Estimates for ideal, clean interfaces

Task: estimate the ML-estimated r2SCAN+rVV10 result for P4/mmm CoPt(100)/Pm-3m NdZn(110).
Answer: work of separation 3.97 J/m²

Task: estimate the ML-estimated r2SCAN+rVV10 result for P41212 Ti5Si4(001) on Pa-3 MgSe2(100) (remark: this method failed a lab check: work of separation).
Answer: work of separation 2.75 J/m²

Q: What does ML-estimated r2SCAN+rVV10 give for Fm-3m CoSi2(111) on R3c BiFeO3(11-20) (remark: this method failed a lab check: work of separation)?
A: The work of separation is 2.03 J/m².

Q: What does ML-estimated r2SCAN+rVV10 give for Pm-3m FeCo(110) on Cmcm YGe3(010)?
A: The work of separation is 3.89 J/m².

Task: estimate the ML-estimated r2SCAN+rVV10 result for P6<sub>2</sub>22 NbSi<sub>2</sub>(0001)/Fm-3m Pd(111).
Answer: work of separation 4.87 J/m²

Task: estimate the ML-estimated r2SCAN+rVV10 result for P6<sub>3</sub>/mmc C(0001)/P4/mmm FeNi(001).
Answer: work of separation 0.92 J/m²

Q: What does ML-estimated r2SCAN+rVV10 give for Pnma TiB(001) on F-43m CdTe(110) (remark: this method failed a lab check: work of separation)?
A: The work of separation is 1.66 J/m².

Task: estimate the ML-estimated r2SCAN+rVV10 result for Fdd2 Y<sub>3</sub>Ge<sub>5</sub>(001)/Fm-3m NaBr(110) (remark: this method failed a lab check: work of separation).
Answer: work of separation 0.31 J/m²

Q: What does ML-estimated r2SCAN+rVV10 give for R-3c LaAlO<sub>3</sub>(11-20)/Cmcm CaPtO<sub>3</sub>(110)?
A: The work of separation is 3.78 J/m².

Task: estimate the ML-estimated r2SCAN+rVV10 result for Fm-3m YH<sub>2</sub>(111)/6H SiC(0001)B (remark: this method failed a lab check: work of separation).
Answer: work of separation 3 J/m²

Task: estimate the ML-estimated r2SCAN+rVV10 result for P2/c ScNbO<sub>4</sub>(010)/Pnma Mg<sub>2</sub>SiO<sub>4</sub>(010).
Answer: work of separation 1.8 J/m²

Q: What does ML-estimated r2SCAN+rVV10 give for Pmmn Ag<sub>3</sub>Sn(021)/P2<sub>1</sub>2<sub>1</sub>2<sub>1</sub> Ag<sub>2</sub>SiO<sub>3</sub>(011) (remark: this method failed a lab check: work of separation)?
A: The work of separation is 1.56 J/m².

Q: What does ML-estimated r2SCAN+rVV10 give for Fd-3m LaRh<sub>2</sub>(111)/Pm-3m MgAu(111)?
A: The work of separation is 2.16 J/m².

Task: estimate the ML-estimated r2SCAN+rVV10 result for F-43m InSb(100)/I4/mmm Ba<sub>2</sub>ZrO<sub>4</sub>(001).
Answer: work of separation 0.59 J/m²

Q: What does ML-estimated r2SCAN+rVV10 give for Pm-3n V<sub>3</sub>Sn(100)/P4<sub>3</sub>2<sub>1</sub>2 ZnP<sub>2</sub>(001) (remark: this method failed a lab check: work of separation)?
A: The work of separation is 2.64 J/m².

Q: What does ML-estimated r2SCAN+rVV10 give for Pnnm InS(101)/F-43m ZnTe(110)?
A: The work of separation is 0.33 J/m².

Q: What does ML-estimated r2SCAN+rVV10 give for Fm-3m Rh<sub>2</sub>P(100)/Pm-3m HfRu(111)?
A: The work of separation is 4.83 J/m².

Q: What does ML-estimated r2SCAN+rVV10 give for P6<sub>3</sub>mc InN(10-10)/F-43m ZnS(110)?
A: The work of separation is 0.92 J/m².

Task: estimate the ML-estimated r2SCAN+rVV10 result for Pnma Nb2C(100) on Pnma TiSi(110).
Answer: work of separation 3.5 J/m²

Task: estimate the ML-estimated r2SCAN+rVV10 result for Fm-3m NbN(100)/F-43m TiPtSn(100) (remark: this method failed a lab check: work of separation).
Answer: work of separation 1.83 J/m²

Task: estimate the ML-estimated r2SCAN+rVV10 result for P-3m1 BaMg<sub>2</sub>As<sub>2</sub>(10-11)/F-43m CdSe(100).
Answer: work of separation 0.74 J/m²

Q: What does ML-estimated r2SCAN+rVV10 give for R-3c Ga<sub>2</sub>O<sub>3</sub>(10-11)/R-3c GaF<sub>3</sub>(01-12)?
A: The work of separation is 1.16 J/m².

Task: estimate the ML-estimated r2SCAN+rVV10 result for Fm-3m ScB<sub>12</sub>(110)/R-3c LaAlO<sub>3</sub>(11-20) (remark: this method failed a lab check: work of separation).
Answer: work of separation 2.5 J/m²

Task: estimate the ML-estimated r2SCAN+rVV10 result for I4/mcm V<sub>5</sub>Si<sub>3</sub>(100)/Im-3m Mo(110).
Answer: work of separation 4.78 J/m²